According to an ML model of the study of adsorption in HSE06 (starting from r2SCAN's structures), a (151)-oriented BaYSiGe surface in Cmmm, No. 65 has an adsorption energy of C by HSE06 of 2.77 eV.
At the ML-r2SCAN+rVV10 level, P63/mmc Ta2AlC(0001) on R-3c IrF3(0001) (remark: this method failed a lab check) shows a work of separation of 4.88 J/m².